Approximate values from a learned model for materials that may not exist:

formula & symmetry & theory & mh (∥ ab) [m₀] \\
\hline
trigonal AlVZrO6 & P-31c & ML-r2SCAN+U & 3.07 \\
ZrSnTiF6 & P-31c & ML-r2SCAN+U & 15.8 \\
tetragonal LuSiO4 & I41/a & ML-r2SCAN+U & 4.9 \\
tetragonal Na2SrCdBr6 & I4mm & ML-r2SCAN+rVV10 & 1.80 \\
tetragonal K3Zn2Cl2F5 & I4/mmm & ML-r2SCAN & 2.23 \\
tetragonal TlBiPa2O8 & I-4 & ML-r2SCAN & 1.44 \\
tetragonal Bi2Te2Cl7 & P4/n & ML-r2SCAN+rVV10 & 8.0 \\
rhombohedral KVF6 (potassium hexafluorovanadate(V)) & R-3m & ML-r2SCAN & 5.4 \\
rhombohedral Na2KBiCl6 & R-3 & ML-r2SCAN+rVV10 & 8.5 \\
tetragonal NaLi2SF & I4/mcm & ML-r2SCAN+rVV10 & 1.15 \\
rhombohedral RbBi2VCl6 & R-3 & ML-r2SCAN+U+rVV10 & 8.0 \\
trigonal KAgIrF6 & P-31c & ML-r2SCAN & 11.6 \\
tetragonal Rb2ThICl5 & I4mm & ML-r2SCAN+rVV10 & 2.19 \\
rhombohedral Ag8SeCl6 & R-3 & ML-r2SCAN & 2.18 \\
rhombohedral Li6La2LuI3O18 & R-3 & ML-r2SCAN & 6.6 \\
rhombohedral Li2SbNbO6 & R3 & ML-r2SCAN & 4.6 \\
tetragonal Fr3K(O2)4 & I-42m & ML-r2SCAN & 10.5 \\
rhombohedral Sr3TeO6 (tristrontium tellurate) & R3 & ML-r2SCAN & 5.3 \\
rhombohedral Ba7CaMnTi7O24 & R3m & ML-r2SCAN+U & 2.04 \\
rhombohedral Li4NBr & R-3m & ML-r2SCAN & 1.17 \\
tetragonal Ni2LaCu2NbO8 & I4/mcm & ML-r2SCAN & 0.90 \\
rhombohedral NaSbO3 (sodium metaantimonate) & R-3 & ML-r2SCAN & 8.0 \\
K2Pb2Ge2O7 & P-3 & ML-r2SCAN & 3.2 \\
Fr2SnBr5Cl & I4mm & ML-r2SCAN+rVV10 & 1.30 \\
Li2KTaS4 & I-42m & ML-r2SCAN & 1.35 \\
YbVO4 & I41/amd & ML-r2SCAN & 10.2 \\
FrRb2Na(TeO3)2 & P321 & ML-r2SCAN & 7.3 \\
rhombohedral SrLa2HfO6 & R3 & ML-r2SCAN & 3.7 \\
trigonal Ca6AgN3Br2 & P-3m1 & ML-r2SCAN & 5.3 \\
trigonal HgW2I6 & P-31m & ML-r2SCAN+rVV10 & 1.56 \\
tetragonal TlNdMo2O8 & P4/nnc & ML-r2SCAN & 2.15 \\
Mn3GeS8 & R-3m & ML-r2SCAN+rVV10 & 1.08 \\